Estimated by a model fitted to DFT

We ran surrogate HSE06 on Si on N's site next to interstitial Mn in wurtzite AlN (P63mc) (remark: shallow levels aren't counted) and found that its donor level (+/0) below Ec is 2.67 eV.
We ran ML-estimated HSE06 on Cl on the C site adjacent to Mn in an interstitial position in 4H-silicon carbide (#186) and found that its pairing energy for (Cl_C-Mnᵢ)⁻ formed from Cl_C⁻ + Mnᵢ⁰ (energy cost of separating the pair) is 1.37 eV.
When Al on In's site next to Mn on Ga's site in CuAu-I ordered InGaAs2 (P-4m2) (an ordered alloy) is calculated with ML-HSE06, the pairing energy for (Al_In-Mn_Ga)⁻ formed from Al_In⁰ + Mn_Ga⁻ (energy cost of separating the pair) is 0.03 eV.
When B on the Si site adjacent to Cu in an interstitial position in alpha-quartz silica is calculated with surrogate HSE06, the pairing energy for Fermi level at the conduction band minimum (energy cost of separating the pair) is -0.35 eV.
We ran surrogate r²SCAN on Nbᵢ diffusion in orthorhombic disilicon dinitride oxide (#36) (q=+3) and found that its migration barrier is 1.16 eV.
We ran surrogate HSE06 on Ta on the Ge site adjacent to Mn in an interstitial position in tetragonal germanium dioxide (remark: shallow levels aren't counted) and found that its double donor level (2+/+) above Ev is 2.8 eV.
When interstitial Ga adjacent to vanadium in an interstitial position in β-gallium oxide is calculated with ML-predicted HSE06 (remark: shallow levels aren't counted), the triple donor level (3+/2+) above Ev is 3.3 eV.
We ran estimated HSE06 on Hf on the Ti site adjacent to Si on the O site in rutile titanium dioxide (#136) and found that its pairing energy for (Hf_Ti-Si_O)⁶⁺ formed from Hf_Ti⁰ + Si_O⁶⁺ (energy cost of separating the pair) is 0.13 eV.